Surrogate-model predictions

## Zr2Ni (101)/zinc thiogallate (100) stack
ML-estimated r2SCAN+rVV10 results
remark: this method failed a lab check: work of separation
ideal work of separation: 2.37 J/m^2

## calcium hydride bromide (001)/SrMg2As2 (0001) stack
ML-estimated r2SCAN+rVV10 results
ideal work of separation: 0.27 J/m^2